monoclinic PuK$_2$O$_4$ (space group Cm), neutral missing O atom, O-rich limit
functional: ML-r²SCAN+U
formation energy E$_f$: 2.14 eV

monolayer HfSe2 on Bi(01-12)
functional: ML-r²SCAN+rVV10 with HSE06 band edges
remark: this method failed a lab check
electron injection barrier: 0.22 eV

monoclinic PuYO$_4$ (space group P2$_1$/c), (0 0 1) face, from the bulk band edges
functional: ML-r2SCAN meta-GGA
ionization potential (IP): 5.39 eV

hexagonal SnSc$_3$B$_5$ (space group P$\bar{6}$m2), (20$\bar{2}$1) face
functional: ML-r2SCAN meta-GGA
WF: 3.68 eV

orthorhombic germanium(II) fluoride (space group P2$_1$2$_1$2$_1$), (0 0 1) face
functional: ML-r2SCAN meta-GGA
surface energy σ: 0.15 J m-2

orthorhombic SnLiCs$_2$Br$_5$ (space group Cmc2$_1$), (0 1 0) face
functional: ML-r²SCAN+rVV10
ionization potential (IP): 5.38 eV

a-Si$_{0.89}$Ta$_{0.11}$O$_{1.652}$N$_{0.269}$
functional: ML-r2SCAN meta-GGA
remark: a learned potential made the glass
formation energy per atom: -2.59 eV per atom

orthorhombic BaMn$_4$ (space group Immm), (1 0 1) face
functional: ML-r2SCAN meta-GGA
WF: 2.42 eV

AlAs0.875P0.125/In0.9375Al0.0625P on GaAs(001)
functional: ML-HSE06+SOC
remark: this method failed a lab check
valence band offset (AlAs$_{0.875}$P$_{0.125}$ relative to In$_{0.9375}$Al$_{0.0625}$P): -0.23 eV

rhombohedral CoMo$_2$N (space group R$\bar{3}$m), (0001) face
functional: an ML model of the study of adsorption in HSE06+D4 (starting from r²SCAN's structures)
ΔE$_{ads}$ of O (HSE06-D4): -0.76 eV

NiZrSe5 (space group C2/m), (001) surface
functional: ML-r²SCAN+rVV10
WF: 5.57 eV

orthorhombic Zn$_6$Ca$_5$P$_6$ (space group Pmma)
functional: ML-r2SCAN meta-GGA
E$_{form}$: -0.92 eV per atom

Ba3Si (space group I-4), (001) surface
functional: ML-r2SCAN meta-GGA
WF: 2.23 eV

Si$_3$Ge with an a-Y$_{0.7}$Si$_{0.3}$O$_{1.65}$ overlayer
functional: ML-r²SCAN with hybrid band edges
remark: a learned potential made the glass; this method failed a lab check
electron barrier height: 2.30 eV

LiSc2S4 (space group R-3m), (0001) surface
functional: ML-RPBE
RPBE-calculated adsorption energy E$_{ads}$ for CO: -0.22 eV

orthorhombic Ag$_2$HfBa (space group Pmn2$_1$)
functional: ML-r2SCAN meta-GGA
predicted electronic band gap: 0.00 eV

orthorhombic SnHfSrS$_7$ (space group Cmcm), neutral missing S atom, S-rich limit
functional: ML-r²SCAN+rVV10
formation energy E$_f$: 0.26 eV

monolayer Bi$_2$Se$_3$ in contact with Cd(0001)
functional: ML-r²SCAN+rVV10
unrelaxed work of adhesion: 0.49 J m-2

Si0.21875Sn0.78125/AlP on Si0.25Ge0.75(001)
functional: ML-HSE06+SOC
remark: this method failed a lab check
conduction band offset (AlP relative to Si$_{0.21875}$Sn$_{0.78125}$): -0.36 eV

triclinic C$_8$H$_{22}$MnIn$_2$ (space group P$\bar{1}$)
functional: ML-r²SCAN+rVV10
shear modulus G: 5.4 GPa

amorphous Si62Ti20Mg18 oxide
functional: ML-r²SCAN+rVV10
remark: a learned potential made the glass
elastic modulus: 77 GPa

orthorhombic Pd$_3$NiGe$_2$ (space group Ibam)
functional: ML-r²SCAN+rVV10
predicted electronic band gap: 0.00 eV

AgOsH2Cl8 (space group C2/m)
functional: ML-r²SCAN+rVV10
effective mass (holes): 1.79 m_0

trigonal Fe$_3$Ge$_2$Te$_6$ (space group P$\bar{3}$1c)
functional: ML-r²SCAN+rVV10
shear modulus G: 20.9 GPa

AlGaSb$_2$(001)–ZrPd$_3$ interface
functional: ML-r2SCAN meta-GGA
interface energy E$_{int}$: 0.68 J m-2

a-S$_{20}$Ge$_{17}$Te$_{45}$Se$_{18}$
functional: ML-r2SCAN meta-GGA
remark: a learned potential made the glass
zero-frequency dielectric constant: 16.0

monoclinic LaTlP$_2$Se$_6$ (space group P2$_1$)
functional: ML-r²SCAN+rVV10
effective mass (holes): 1.16 m_0

Th3IrTe2 (space group P4/mmm)
functional: ML-r²SCAN+rVV10
predicted electronic band gap: 0.00 eV

rhombohedral RuFe$_3$Y$_2$C (space group R$\bar{3}$m)
functional: ML-r2SCAN meta-GGA
shear modulus G: 60 GPa

monolayer WS$_2$ in contact with RuAl(110)
functional: ML-r²SCAN+rVV10 with HSE06 band edges
remark: this method failed a lab check
electron injection barrier: 0.84 eV

monolayer WSSe (Se side down) in contact with TiS$_2$
functional: ML-r²SCAN+rVV10 with HSE06 band edges
remark: this method failed a lab check
electron injection barrier: 2.02 eV

amorphous 42.5Y$_2$O$_3$–24.2La$_2$O$_3$–33.3SiO$_2$ (mol%)
functional: an ML model of a learned potential
specific mass: 5.04 g cm⁻³